# Output of a DFT surrogate for possibly hypothetical materials (not simulated directly)

[ML-r2SCAN meta-GGA] Al1 Ga1 Na2 O4 [P-3m1]: cohesive energy per atom = 4.88 eV atom⁻¹
[ML-r2SCAN meta-GGA] Ga3 Hf2 Sm5 Y1 Zn1 [Pmm2]: cohesive energy per atom = 4.32 eV atom⁻¹
[ML-r2SCAN+rVV10] Cd2 Hg2 P3 Rb1 [Pmmm]: cohesive energy per atom = 2.16 eV atom⁻¹
[ML-r2SCAN meta-GGA] Ba2 In4 Ni1 Zn1 [Amm2]: cohesive energy per atom = 2.88 eV atom⁻¹
[ML-r2SCAN meta-GGA] Cr2Fe3 [I4/mmm]: cohesive energy per atom = 4.07 eV atom⁻¹
[ML-r2SCAN meta-GGA] Ac3 O4 Se3 Ta1 [Pna2_1]: cohesive energy per atom = 6.48 eV atom⁻¹
[ML-r2SCAN+rVV10] BaHo4S3I2O10 [Amm2]: cohesive energy per atom = 5.79 eV atom⁻¹
[ML-r2SCAN+rVV10] Eu2O(OH)2 [P-3m1]: cohesive energy per atom = 4.90 eV atom⁻¹
[ML-r2SCAN meta-GGA] Er1 La3 Te6 [R-3]: cohesive energy per atom = 4.74 eV atom⁻¹
[ML-r2SCAN meta-GGA] Au1 Si2 Ti2 [C2/m]: cohesive energy per atom = 5.03 eV atom⁻¹
[ML-r2SCAN meta-GGA] Ca3 O12 Sn1 Ti4 [Pm]: cohesive energy per atom = 6.33 eV atom⁻¹
[ML-r2SCAN meta-GGA] B7 Co1 Cr2 Fe2 [P2/c]: cohesive energy per atom = 5.63 eV atom⁻¹
[ML-r2SCAN meta-GGA] Ag1 Mn4 Se8 [C2/m]: cohesive energy per atom = 3.37 eV atom⁻¹
[ML-r2SCAN+rVV10] P2 Sb1 Y3 [Immm]: cohesive energy per atom = 5.50 eV atom⁻¹
[ML-r2SCAN meta-GGA] Rb2Mo4O13 [P21/c]: cohesive energy per atom = 5.34 eV atom⁻¹
[ML-r2SCAN meta-GGA] Np1 Sc6 Te8 [P4_332]: cohesive energy per atom = 4.50 eV atom⁻¹
[ML-r2SCAN meta-GGA] In4 Ni2 Sc3 [P-6]: cohesive energy per atom = 4.00 eV atom⁻¹
[ML-r2SCAN meta-GGA] Os1 V2 W2 [I4/mmm]: cohesive energy per atom = 6.95 eV atom⁻¹
[ML-r2SCAN meta-GGA] Au1 In1 Mn1 [P6_3/mmc]: cohesive energy per atom = 3.22 eV atom⁻¹
[ML-r2SCAN+rVV10] AgZnInF6 [R3]: cohesive energy per atom = 3.78 eV atom⁻¹
[ML-r2SCAN meta-GGA] Cr8 O32 Pb7 Pt1 [P1]: cohesive energy per atom = 4.66 eV atom⁻¹
[ML-r2SCAN meta-GGA] Fe2V3Ge [R-3m]: cohesive energy per atom = 4.65 eV atom⁻¹
[ML-r2SCAN meta-GGA] Cr1 Rh1 Si2 [P4mm]: cohesive energy per atom = 4.93 eV atom⁻¹
[ML-r2SCAN meta-GGA] La1 S6 Sc4 [Cmcm]: cohesive energy per atom = 5.68 eV atom⁻¹